crystal  space group  case  method  result
Al$_4$ZnBiMo$_6$  P3m1, #156  -  ML-r2SCAN  F$_{vib}$(50 K) 39.0 meV per atom
Ca$_6$Te$_5$Se  C2/m, #12  -  ML-HSE06  optical birefringence 0.003
ZnLa$_2$Se$_4$  Fd-3m, #227  at a temperature of 300 K  ML-r2SCAN+rVV10  median group velocity v$_g$ of the heat carriers 1.77 km/s
Sn(NH$_3$)BrCl  P2$_1$, #4  -  ML-r2SCAN  hole density-of-states effective mass 1.41 m0
Cu$_4$Pd$_9$Al$_{24}$  P-1, #2  -  ML-r2SCAN  (ρλ)_max (worst transport axis) 25.7 ×10⁻¹⁶ Ω m²
thiospinel MnSc$_2$S$_4$  -  at a temperature of 300 K  ML-r2SCAN  Λ$_{median}$ of heat-carrying phonons 117 nm
Sc$_3$SN  P-4n2, #118  -  ML-r2SCAN  imaginary dielectric function ε$_2$ (interband only) at 3 eV 5.96
spinel Ni$_3$S$_4$  -  -  ML-r2SCAN  longitudinal sound velocity v$_L$ 6.00 km/s
Lu$_{10}$GaCu$_2$Si$_6$Ni$_{18}$  R-3m, #166  -  ML-r2SCAN  smallest principal plasma frequency 2.01 eV
PrTaO4  P2/c  at 300 K  ML-r2SCAN  percentage contribution of four-phonon processes to the scattering of heat-carrying phonons 3.55
La7Al10  R-3m  -  ML-r2SCAN  imaginary dielectric function ε$_2$ (interband only) at 1 eV 45.3
(110)-oriented Ca$_5$La$_2$Nb$_2$SO$_{16}$ surface  P222$_1$, #17  -  ML-r2SCAN  estimated E$_g$(surface) 3.20 eV